Estimates, from a fitted model

For each compound: ML-estimated bandgap [electron-volts]; ML-estimated melting point [K]
TlTe2: 0.55 660
CsLiSe: 3.23 1100
CaSi2HgP4: 1.84 1300
CdSi: 0.70 770
Na2NiV4O12: 1.91 1100
Ag9Sn2Sb3Te2S9: 1.29 890
CrI2.99Cl0.01: 0.89 810
Zn0.7S0.63Al0.37As0.3: 2.47 1600
CsK2SbTeSe2: 1.85 870
Bi2SeCl2O11: 4.30 690
Cs2PbI2.1Cl3.9: 2.15 750
K2.97Rb0.03NbAs2O9: 3.76 1100
Ge0.25Te0.75O2: 4.14 1000
Cd11.52Co0.48Ge17B8O58 (P-4): 3.90 1500
Ba6Na6Zn3Sb8: 0.74 1200
SrTb2PdO5: 2.42 2200
K2Ge(SmS3)2: 2.88 1300
Cs2GeTe3: 1.36 850
Zr2RuS6 (P-31m): 0.77 1500
CuI2 (I41/acd): 1.46 640
Sr4LiNb3O12: 3.91 1900
Ag0.47H0.53BiSO: 1.68 950
CsPb0.35Sn0.65I3: 1.31 770
FeBi4As2S10: 0.88 930
Ba2.55Zn0.45GeS5: 3.09 1500
Sr2SmInTe5: 1.40 1300
Li0.9Na0.1EuH3: 1.52 970
Sr2Zn0.94Ca0.06O2Cl2: 3.77 1300
Ba2GdErS5: 2.72 1900
CaZn2AlP3: 1.46 1500
Ho0.95Ti0.05SI: 2.42 1600
Mg0.95Zn0.05S: 5.13 1800